Machine-learning estimates, not calculations

ML-r2SCAN+rVV10 gives cubic MgAu(100) on a tantalum nitride (11-20) [P-6m2] substrate an interfacial work of separation of 2.5 J/m2. ML-r2SCAN+rVV10 predicts that hexagonal scandium diboride (10-11) on a cubic NbIr3(110) substrate has an interfacial work of separation of 4.62 J/m2. ML-r2SCAN+rVV10 gives a ruthenium aluminide (110) coating on Zr-terminated strontium zirconate (101) (remark: this method failed a lab check: a work of adhesion's change between two substrates) an interfacial work of separation of 1.53 J/m2. ML-r2SCAN+rVV10 predicts that Fm-3m Au(110) on P4/mmm NbRu(111) has an interfacial work of separation of 3.96 J/m2. ML-r2SCAN+rVV10 predicts that cubic titanium nitride (100) on a hexagonal BaAg5(10-10) substrate has an interfacial work of separation of 1.15 J/m2. ML-r2SCAN+rVV10 predicts that Fm-3m Na2O(110) on P4/nmm NdSF(001) has an interfacial work of separation of 0.81 J/m2. ML-r2SCAN+rVV10 predicts that tetragonal tungsten disilicide (001) on a tetragonal manganese aluminum (001) substrate has an interfacial work of separation of 3.99 J/m2. ML-r2SCAN+rVV10 gives hexagonal titanium(10-10) on a tin selenide (111) [Cmcm] substrate (remark: this method failed a lab check: work of separation) an interfacial work of separation of 3.3 J/m2.